Values estimated by a neural network for materials that may not exist (not simulated directly):

rhombohedral intermetallic Nb2ZnFe3 in R-3m, (10-11) facet | ML-BEEF-vdW, on RPBE's structures | energy of adsorption E_ad of oxygen at the BEEF-vdW level -2.0 eV
AgMg2InTe4 in I-42m, temperature: 300 | ML-r2SCAN+rVV10 | r2SCAN-BTE orientationally averaged lattice thermal conductivity at room temperature in the isotopically pure limit 2.6 W/(m·K)
tetragonal rubidium potassium lithium telluride (RbKLi2Te2) in P4mm, Rb vacancy diffusion, ion charge: 1, path: the easiest | ML-HSE06 on a learned potential's paths | migration energy barrier 0.6 eV
amorphous SiO2/HfO2 stack with an oxide layer whose cations are 50% barium and 50% gadolinium | ML-r2SCAN (remark: a learned potential made the glass; this method failed a lab check; the HfO2 is largely crystalline) | threshold voltage shift ΔV_th -0.97 V